Machine-learning estimates, not calculations

We ran estimated r2SCAN+rVV10 on I41/amd Sn(100) on I4/mmm Mn2Au(001) and found that its work of separation is 2.4 J/m².
We ran estimated r2SCAN+rVV10 on palladium (111) [Fm-3m]/titanium ditelluride (0001) [P-3m1] and found that its work of separation is 1.69 J/m².
We ran estimated r2SCAN+rVV10 on ruthenium dioxide (100) [P42/mnm]/tantalum nitride (11-20) [P-62m] and found that its work of separation is 2.06 J/m².
When niobium-tin (111) [Pm-3n]/gallium (001) [Cmce] is calculated with estimated r2SCAN+rVV10, the work of separation is 3.6 J/m².
When the aluminum (001)/cobalt disilicide (111) interface is calculated with estimated r2SCAN+rVV10 (remark: this method has passed no lab check, and failed one on pairs that react), the work of separation is 2.39 J/m².
We ran estimated r2SCAN+rVV10 on molybdenum phosphide (10-10) [P-6m2]/tantalum diarsenide (10-1) [C2/m] and found that its work of separation is 1.22 J/m².
We ran estimated r2SCAN+rVV10 on iridium (111) [Fm-3m]/FeNi3 (110) [Pm-3m] and found that its work of separation is 4.68 J/m².
When V3B2 (201) [P4/mbm]/ThNi2 (10-10) [P6/mmm] is calculated with estimated r2SCAN+rVV10, the work of separation is 4.79 J/m².
When Ba2Nb5O9 (001) [P4/mmm]/molybdenum ditelluride (0001) [P63/mmc] is calculated with estimated r2SCAN+rVV10 (remark: this method failed a lab check: work of separation), the work of separation is 0.79 J/m².
We ran estimated r2SCAN+rVV10 on dihafnium silicide (101) [I4/mcm]/boron phosphate (100) [I-4] (remark: this method failed a lab check: work of separation) and found that its work of separation is 0.88 J/m².
When molybdenum monocarbide (10-10) [P-6m2]/tungsten (110) [Pm-3n] is calculated with estimated r2SCAN+rVV10, the work of separation is 5.85 J/m².
When Pm-3m PdCu3(100) on R-3m Sr3P2O8(01-15) is calculated with estimated r2SCAN+rVV10 (remark: this method failed a lab check: work of separation), the work of separation is 1.05 J/m².
We ran estimated r2SCAN+rVV10 on IrGe (001) [Pnma]/ruthenium (10-11) [P63/mmc] and found that its work of separation is 3.95 J/m².
When Fm-3m ScS(100) on R-3m KLaO2(0001) is calculated with estimated r2SCAN+rVV10 (remark: this method failed a lab check: work of separation), the work of separation is 0.23 J/m².
We ran estimated r2SCAN+rVV10 on magnesium germanium arsenide (110) [I-42d]/KYS2 (0001) [R-3m] and found that its work of separation is 0.23 J/m².
We ran estimated r2SCAN+rVV10 on Pm-3m NdCd(100) on Fm-3m CaF2(111) (remark: this method failed a lab check: work of separation) and found that its work of separation is 0.52 J/m².